Machine-learning estimates, not calculations

## 4H-SiC (P63mc), Mg_Si-Te_Si complex
surrogate HSE06 results
binding energy (Fermi level at the conduction band's bottom): 0.43 eV

## polar orthorhombic HfO2, 1NN complex of S substituting for O with substitutional F on the O site
surrogate HSE06 results
defect-pair binding energy for F_O(+1) + S_O(+6) → F_O–S_O(+7): -0.84 eV